Within ML-r2SCAN+rVV10, a film of P6̄m2 MoC (101̄0) on P4₂/nmc HgI₂ (001) is found to have an interface dipole barrier of 0.12 eV.
Within ML-r²SCAN, Ag₂BeGeTe₄ (I4̄, tetragonal) is found to have a speed of longitudinal sound waves of 3.54 km s⁻¹.
K4PbBr6 (R-3c) was studied in ML-r2SCAN and r2SCAN+rVV10, where its vibrational part of the static dielectric constant equals 4.30.
Within ML-r²SCAN, Si₃AuO (Pm3̄m, cubic) is found to have an elastic tensor component C12 of 93 GPa.
Within ML-HSE, Ca₂LaBi₅ (I4/mmm, tetragonal) is found to have a bandgap calculated with spin–orbit coupling (SOC) of 0.00 eV.
Within ML-HSE, Ni4O(AsO4)2 (P-1) is found to have an estimated direct band gap of 3.80 eV.
LuIr₃Ga₂ (Cm, monoclinic) was studied in ML-r²SCAN, where its DOS at the Fermi level equals 0.363 per eV per atom.
Within ML-r2SCAN+rVV10, CuMg2TiSe4 (Cm) is found to have a vib. free energy (600 K) of -161 meV per atom.
C₁₂H₉Cl₂Br₅SZn₂ (C2/c, monoclinic) was studied in ML-r2SCAN+rVV10, where its speed of longitudinal sound waves equals 2.64 km s⁻¹.
P₂CoS₄ (Imma, orthorhombic) was studied in ML-r²SCAN, where its volumetric mass density equals 3.05 g/cm³.
Within ML-r²SCAN, Ga₆ZnMn (P4/mmm, tetragonal) is found to have an optical reflectivity R at 450 nm of 74.9 %.
La3ZnO (Pmmm) was studied in ML-r2SCAN+rVV10, where its interband ε_2 at 1.25 eV equals 31.1.